Machine-learning estimates, not calculations

NdPt<sub>2</sub>(110)/cubic NbN(100); ML-estimated r2SCAN+rVV10; work of separation W<sub>sep</sub>: 2.2 J/m^2